Surrogate-model predictions for real and hypothetical materials:

- Zn(HF)(AsF6)2 (space group Pmn21), interstitial H, in the growth that favours it most: ML-r2SCAN with HSE06 band edges (remark: further charges may be stable) charge-state +1 formation energy (EF at the VB maximum) -3.32 eV
- CuAlSnSe₄ (space group I4̄, No. 82), Co replacing Sn, at the defect's most favorable μ limit: ML-r2SCAN+rVV10 with HSE06 band edges (remark: further charges may be stable) charge-state +1 formation energy (EF at the VB maximum) 1.28 eV
- LaNbO4 (space group I41/a), interstitial H, in the growth that favours it most: ML-r2SCAN with HSE06 band edges (remark: further charges may be stable) charge-state +1 formation energy (EF at the VB maximum) -1.99 eV
- Li₄TaNb₃O₁₂ (space group R3, No. 146), H interstitial, at the defect's most favorable μ limit: ML-r2SCAN with HSE06 band edges (remark: further charges may be stable) charge-state +1 formation energy (EF at the VB maximum) -2.66 eV
- MgSO₄·H₂O (space group C2/c, No. 15), P replacing S, at the defect's most favorable μ limit: ML-r2SCAN with HSE06 band edges (remark: further charges may be stable) charge-state +1 formation energy (EF at the VB maximum) 1.01 eV
- ordered Cd₀.₇₅Zn₀.₂₅O (space group Pmn2₁, No. 31), Li replacing Zn, at the defect's most favorable μ limit: ML-r2SCAN with HSE06 band edges (remark: further charges may be stable) charge-state +1 formation energy (EF at the VB maximum) 1.73 eV
- Cs₂ZnSnS₄ (space group Imm2, No. 44), vacant S site, at the defect's most favorable μ limit: ML-r2SCAN+rVV10 with HSE06 band edges (remark: further charges may be stable) charge-state +1 formation energy (EF at the VB maximum) 0.22 eV
- ZnAl2Te4 (space group I-4), F on Te's site, in the growth that favours it most: ML-r2SCAN+rVV10 with HSE06 band edges (remark: further charges may be stable) charge-state +1 formation energy (EF at the VB maximum) 0.87 eV
- Li₄Ca₂MgSi₂N₆ (space group C2/m, No. 12), Ga replacing Mg, at the defect's most favorable μ limit: ML-r2SCAN with HSE06 band edges (remark: further charges may be stable) charge-state +1 formation energy (EF at the VB maximum) -0.87 eV
- SnSe (space group Pnma), Al on Sn's site, in the growth that favours it most: ML-r2SCAN+rVV10 with HSE06 band edges (remark: further charges may be stable) charge-state +1 formation energy (EF at the VB maximum) 1.03 eV
- Zn4HgS5 (space group I-4), interstitial S, in the growth that favours it most: ML-r2SCAN with HSE06 band edges (remark: further charges may be stable) charge-state +1 formation energy (EF at the VB maximum) 1.39 eV
- Sr₂Y₂O₅ (space group C2/m, No. 12), C replacing O, at the defect's most favorable μ limit: ML-r2SCAN with HSE06 band edges (remark: further charges may be stable) charge-state +1 formation energy (EF at the VB maximum) 1.39 eV
- AlSb, antisite Al on the Sb sublattice, at the defect's most favorable μ limit: ML-r2SCAN with HSE06 band edges (remark: further charges may be stable) charge-state +1 formation energy (EF at the VB maximum) 2.22 eV
- BaCaF4 (space group Cmc21), Li on Ca's site, in the growth that favours it most: ML-r2SCAN with HSE06 band edges (remark: further charges may be stable) charge-state +1 formation energy (EF at the VB maximum) 1.23 eV
- SrCaSn (space group Pnma, No. 62), N replacing Sn, at the defect's most favorable μ limit: ML-r2SCAN with HSE06 band edges (remark: further charges may be stable) charge-state +1 formation energy (EF at the VB maximum) 1.54 eV
- AuCrGa₂S₄ (space group I4̄, No. 82), vacant Au site, at the defect's most favorable μ limit: ML-r2SCAN with HSE06 band edges (remark: further charges may be stable) charge-state +1 formation energy (EF at the VB maximum) 0.79 eV
- BaAs₂O₆ (space group C2/c, No. 15), La replacing Ba, at the defect's most favorable μ limit: ML-r2SCAN with HSE06 band edges (remark: further charges may be stable) charge-state +1 formation energy (EF at the VB maximum) -2.29 eV
- CsBiMoSe₅ (space group Pmna, No. 53), Sn replacing Bi, at the defect's most favorable μ limit: ML-r2SCAN with HSE06 band edges (remark: further charges may be stable) charge-state +1 formation energy (EF at the VB maximum) 0.06 eV
- Pb₃ZrTi₂O₉ (space group Cm, No. 8), F replacing O, at the defect's most favorable μ limit: ML-r2SCAN with HSE06 band edges (remark: further charges may be stable) charge-state +1 formation energy (EF at the VB maximum) -1.83 eV
- Al₂O₃ (space group R3̄c, No. 167), vanadium replacing Al, at the defect's most favorable μ limit: ML-r2SCAN with HSE06 band edges (remark: further charges may be stable) charge-state +1 formation energy (EF at the VB maximum) -2.42 eV
- BaPdTe (space group I4₁md, No. 109), H interstitial, at the defect's most favorable μ limit: ML-r2SCAN+rVV10 with HSE06 band edges (remark: further charges may be stable) charge-state +1 formation energy (EF at the VB maximum) 0.98 eV
- ZnSnSbAs (space group Cc, No. 9), Nb replacing Sn, at the defect's most favorable μ limit: ML-r2SCAN+rVV10 with HSE06 band edges (remark: further charges may be stable) charge-state +1 formation energy (EF at the VB maximum) 2.45 eV
- BeGa₂SiN₄ (space group I4̄2m, No. 121), Ru replacing Si, at the defect's most favorable μ limit: ML-r2SCAN with HSE06 band edges (remark: further charges may be stable) charge-state +1 formation energy (EF at the VB maximum) 1.96 eV
- Sr₂GdTaO₆ (space group P2₁/c, No. 14), vacant Sr site, at the defect's most favorable μ limit: ML-r2SCAN with HSE06 band edges (remark: further charges may be stable) charge-state +1 formation energy (EF at the VB maximum) 2.84 eV